Estimates, from a fitted model

For each compound: ML-estimated melting temperature T_m [K]; ML-estimated modulus of elasticity [GPa]; ML-estimated formation energy [eV/atom]
Yb<sub>8</sub>Te<sub>9</sub> is 2000 66 -1.8
CaNbBr<sub>7</sub> is 700 19.4 -1.4
BaCa is 1000 16.0 -0.05
GdAg2Sn2 is 1200 72 -0.39
SbAu<sub>2</sub> is 880 70 -0.02
AlP3SI10 is 470 14.7 -0.34
YPbSi is 1400 81 -0.59
rhombohedral Ni<sub>3</sub>Al<sub>2</sub>Se<sub>2</sub> (space group No. 166) is 1200 102 -0.58